Estimated by a model fitted to DFT

According to surrogate r2SCAN+rVV10, P213 FeSi(100) on P3m1 CuScS2(11-20) has a work of separation per unit area of 2.04 J/m².